compound, symmetry, system, theory, remark, result
Sn(100) on TiC(110) (rock salt structure), -, -, ML-r2SCAN+rVV10, this method failed a lab check, W_sep 2.60 J m⁻²
ScCu/4H-SiC(000-1) contact, -, -, ML-r²SCAN, -, interfacial energy per unit area (γ_int) 1.02 J m⁻²
"BaHf0.25Ti0.75O3–PbZr0.5Hf0.5O3 heterointerface, coherently strained to (001)-oriented SrTiO3", -, -, an ML model of a dielectric-dependent hybrid with spin–orbit coupling, this method failed a lab check, valence band offset of the first layer with respect to the second layer -0.84 eV
(010)-oriented In(TeO3)Br surface, No. 14, from the bulk band edges, ML-HSE06, -, ionization energy 7.78 eV
Na2Y2TcBrO7, No. 63, -, ML-HSE06, -, estimated VBM–CBM gap 2.08 eV
lanthanum(111) deposited on fluorite-type strontium fluoride (111), -, -, ML-r2SCAN+rVV10 with HSE06 band edges, -, Schottky barrier Φ_n 1.75 eV
Mg2VCl6, No. 12, -, ML-r2SCAN+U, -, electron effective mass 6.0 mₑ
BaRhSnGe, No. 129, -, ML-r²SCAN, -, plasma frequency ω_p 4.63 eV
Li3Lu3Te2O12, P-1, -, ML-r²SCAN, -, compression modulus 125 GPa
(001)-oriented As2Zr surface, No. 13, -, ML-r2SCAN+rVV10, -, work function Φ 5.12 eV
Zr2Cu/aluminum nitride (0001) contact, -, -, ML-r²SCAN, -, interfacial energy per unit area (γ_int) 1.47 J m⁻²
"glassy SrO–La2O3 (80.2 mol% SrO, 19.8 mol% La2O3)", -, -, ML-r²SCAN, a learned potential made the glass, ε_s 17.0